Rough figures, taken from calculations and perturbed at random

compound & symmetry & case & method & remark & result \\
\hline
ZrSiO4 & I41/amd & F replacing an O atom next to substitutional La on the Zr sublattice & approximate HSE06 & - & binding energy with the Fermi level at the valence band's top 0.27 eV \\
alpha-Al2O3 & R-3c & F on the O site paired with a Zn atom occupying an Al site & approximate HSE06 & - & binding energy (positive if they attract) (F_O(-1) + Zn_Al(-1) → F_O–Zn_Al(-2)) 0.63 eV \\
3C-SiC & - & O_C substitution paired with an oxygen atom occupying a carbon site & approximate HSE06 & - & reaction energy gain for O_C(+2) + O_C(+2) → O_C–O_C(+4) -2.03 eV \\
tetragonal SrTiO3 & - & substitutional Mg on the Ti sublattice beside substitutional F on the O sublattice & approximate HSE06 & sensitive to the host's soft mode; the perfect host can distort, which the reference lacks; the host may rearrange around Mg_Ti(0) & binding energy in the neutral charge state 2.46 eV \\
β-Ga2O3 & - & Al_Ga-Li_Ga complex & approximate HSE06 & - & energy lowering upon pairing, Al_Ga(0) + Li_Ga(0) → Al_Ga–Li_Ga(0) -0.55 eV \\
monoclinic ZrO2 & - & substitutional Ge on the Zr site and a single O interstitial side by side & approximate HSE06 & - & binding energy of the pair in charge state +2 1.06 eV \\
bulk 2H-WSe2 & - & O_Se substitutional defect as a nearest neighbour of substitutional N on the Se site & approximate HSE06 & - & neutral complex dissociation energy 0.49 eV \\
HfZrO4 & Pc & complex of a fluorine atom occupying an oxygen site and a tantalum atom occupying a hafnium site, an ordered alloy & approximate HSE06 & - & binding energy of the pair in charge state +2 -0.56 eV \\
wurtzite GaN & P63mc & nearest-neighbor pair of F at a N site and a C_N substitution & approximate HSE06 & - & complex binding energy, C_N(-1) + F_N(+2) → C_N–F_N(+1) 0.79 eV \\
zinc-blende GaSb & - & one Ga atom in place of a host Sb atom in the first coordination shell of Si occupying one Sb site & approximate HSE06 & Ga_Sb(0) may not be converged & binding energy for E_F pinned at the valence band's top 0.18 eV \\
h-BN & P63/mmc & N on B's site next to N on B's site & approximate HSE06 & - & fixed-charge binding energy (q = 0) 0.04 eV \\
ZB GaAs & - & B_Ga substitution paired with Te substituting for As & approximate HSE06 & - & binding energy of the complex formed via B_Ga(0) + Te_As(+1) → B_Ga–Te_As(+1) 0.12 eV \\
β-Si3N4 & - & C on N's site next to Mg on Si's site & approximate HSE06 & C_N–Mg_Si can rearrange into a lower defect & charge-conserving binding energy for C_N(+1) + Mg_Si(-1) → C_N–Mg_Si(0) 1.14 eV \\
silicon & - & 1NN complex of S at a site normally held by Si with substitutional Sn on the Si site & approximate HSE06 & - & energy gain upon S_Si(+2) + Sn_Si(0) → S_Si–Sn_Si(+2) 0.29 eV \\
bixbyite In2O3 & - & Zr_In-F_i complex & approximate HSE06 & F_i can rearrange into a lower defect & binding energy (positive if they attract) (Zr_In(+1) + F_i(0) → Zr_In–F_i(+1)) 0.94 eV \\
wurtzite AlN & - & nearest-neighbor pair of carbon in place of one nitrogen atom and carbon in place of one nitrogen atom & approximate HSE06 & - & fixed-charge binding energy for C_N(-1) + C_N(-1) → C_N–C_N(-2) -0.19 eV \\